Task: estimate the ML-r2SCAN with HSE06's shift result for a-Ge17Sb41P12Se30 (remark: a learned potential made the glass; this method failed a lab check).
Answer: estimated Tauc gap energy ET 0.42 eV

Q: What does ML-r2SCAN give for Nb4Cu3Bi2ClO17 (P-1)?
A: The estimated electronic band gap is 0.58 eV.

Task: estimate the ML-r2SCAN+rVV10 with HSE06 band edges result for hexagonal BeO (0001)B/cubic TiNiSn (100).
Answer: VBO (BeO − TiNiSn) -4.53 eV

Q: What does ML-r2SCAN give for the (001) surface of Lu3Ge4 (Cmcm)?
A: The WF is 3.92 eV.

Q: What does ML-r2SCAN+rVV10 give for Rb2Mg3S4 (Pm)?
A: The bulk modulus K is 31.9 GPa.

Q: What does ML-r2SCAN+rVV10 with HSE06 band edges give for rhombohedral Sr2NBr (0001)/orthorhombic Ag3PS4 (100)?
A: The VBO (Sr2NBr − Ag3PS4) is 0.35 eV.

Q: What does ML-HSE06+SOC give for the junction between InxAl1−xP (x = 0.625) and AlAs, (001) orientation, at the in-plane lattice constant of In0.05Ga0.95As (remark: this method failed a lab check)?
A: The VBO (In0.625Al0.375P − AlAs) is -0.09 eV.

Q: What does ML-r2SCAN+rVV10 give for amorphous Si30C31Ca39 at 2.489 g/cm³ (remark: a learned potential made the glass)?
A: The elastic modulus is 75 GPa.

Task: estimate the ML-r2SCAN result for Tc3Ni on amorphous HfSiO4 (remark: a learned potential made the glass).
Answer: unrelaxed work of adhesion 1.36 J m⁻²

Q: What does ML-r2SCAN+rVV10 give for tetragonal TaP (001)/cubic CaF2 (111) (remark: this method failed a lab check)?
A: The work of separation is 0.97 J m⁻².

Q: What does ML-r2SCAN+rVV10 with HSE06 band edges give for a native Cs interstitial (Cs_{i}) in CsKTe (Pnma) (in the growth that favours it most) (remark: further charges may be stable)?
A: The ΔHf (EF = E_VBM + Eg/2) is 0.54 eV.

Task: estimate the ML-r2SCAN+rVV10 result for hexagonal Mg (10-11)/tetragonal TaO2 (110) (remark: this method failed a lab check).
Answer: work of separation 1.40 J m⁻²